Estimates for ideal, clean interfaces

surrogate r²SCAN+rVV10 gives Fd-3m LaMg2(100) on P42/mnm RuO2(110) an ideal work of separation of 4.17 J m⁻².
surrogate r²SCAN+rVV10 gives tetragonal MnPd(101)/cubic SrO(100) (remark: this method failed a lab check: work of separation) an ideal work of separation of 1.19 J m⁻².
surrogate r²SCAN+rVV10 gives orthorhombic RbO(001)/tetragonal BaZrN₂(001) an ideal work of separation of 0.38 J m⁻².
surrogate r²SCAN+rVV10 predicts that β′-TaRu(110)/cementite-type Cr₃C(010) has an ideal work of separation of 5.74 J m⁻².
surrogate r²SCAN+rVV10 gives Pb(111) on Li2CO3(001) (zabuyelite structure) (remark: this method failed a lab check: a work of adhesion's change between two substrates) an ideal work of separation of 0.31 J m⁻².
surrogate r²SCAN+rVV10 gives tetragonal Ta₄N₅(100)/orthorhombic PtGe₂(010) an ideal work of separation of 1.97 J m⁻².
surrogate r²SCAN+rVV10 gives monoclinic As₂Se₃(010)/cubic GaSb(110) an ideal work of separation of 0.39 J m⁻².
surrogate r²SCAN+rVV10 gives tetragonal Cr₅B₃(001)/cubic HfW₂(100) an ideal work of separation of 5.8 J m⁻².
surrogate r²SCAN+rVV10 gives tetragonal HgCdTe₂(100) [zincblende (110)]/trigonal Sm₂O₂S(01-11) an ideal work of separation of 0.32 J m⁻².
surrogate r²SCAN+rVV10 gives cubic ScAuSn(100)/hexagonal WS₂(0001) an ideal work of separation of 0.5 J m⁻².
surrogate r²SCAN+rVV10 gives B2 YAg(111)/cubic Nb₃Sn(111) an ideal work of separation of 2.71 J m⁻².
surrogate r²SCAN+rVV10 gives Pm-3m MgPd(100) on P42/mnm MgF2(100) (remark: this method failed a lab check: work of separation) an ideal work of separation of 0.8 J m⁻².